Cu₂B₂O₃I₂ (space group C2)
functional: ML-HSE
predicted electronic band gap: 3.16 eV

Bi₂AgNaS₄ (space group P1)
functional: ML-HSE
predicted electronic band gap: 1.34 eV

Ti₇InTm₂₄O₄₈ (space group P1)
functional: ML-HSE
remark: 4f levels left out
predicted electronic band gap: 1.95 eV

Zr₂AlLiO₆ (space group C2/c)
functional: ML-HSE
predicted electronic band gap: 5.65 eV

BaZn2In2GeSe8 (space group P1)
functional: ML-HSE
predicted electronic band gap: 2.35 eV

Al₄ZnBaO₈ (space group Pca2₁)
functional: ML-GW (G₀W₀@r²SCAN)
predicted electronic band gap: 6.87 eV

RbK₇F₈ (space group P6₃mc)
functional: ML-HSE
predicted electronic band gap: 7.94 eV

PdGeBr₃·H₂O (space group Cc)
functional: ML-HSE
predicted electronic band gap: 1.45 eV

BiLaLi₄O₆ (space group C2)
functional: ML-HSE
predicted electronic band gap: 3.46 eV

Sn6As2SSe3 (space group C2/m)
functional: ML-HSE
predicted electronic band gap: 0.00 eV

C₁₇H₁₆O₄S₂ (space group C2/c)
functional: ML-HSE
predicted electronic band gap: 3.73 eV

Ga₂NH₂F₅ (space group P1)
functional: ML-GW (G₀W₀@HSE06)
predicted electronic band gap: 8.43 eV

ZrPb₃O₅ (space group P2₁/m)
functional: ML-HSE
predicted electronic band gap: 2.79 eV

YAsO₃ (space group Pna2₁)
functional: ML-DD-r²SCANH with spin-orbit coupling
predicted electronic band gap: 5.63 eV

Nb₄MgNa₂O₈ (space group R3̄m)
functional: ML-evGW0
predicted electronic band gap: 2.43 eV

V₂CeNa₃Se₆ (space group Immm)
functional: ML-HSE
predicted electronic band gap: 0.32 eV

Nb₂ThHf₄LiCsO₁₆ (space group Cmcm)
functional: ML-HSE
predicted electronic band gap: 4.69 eV

Nb₂La₃N₅Te₂ (space group I4/mmm)
functional: ML-HSE
predicted electronic band gap: 0.04 eV

UTl₂Br₆ (space group Cmcm)
functional: ML-HSE
predicted electronic band gap: 2.92 eV

MnO₅Se (space group C2/c)
functional: ML-HSE
predicted electronic band gap: 2.08 eV

AgCd2GaTe4 (space group I-42m)
functional: ML-HSE
predicted electronic band gap: 1.44 eV

SrTi4BiO12 (space group P21212)
functional: ML-GW (G₀W₀@r²SCAN)
predicted electronic band gap: 1.91 eV

NiBiLaBaN₆ (space group P1)
functional: ML-HSE
predicted electronic band gap: 0.92 eV

scandium oxyfluoride (ScOF) (space group P2₁3)
functional: ML-HSE
predicted electronic band gap: 6.74 eV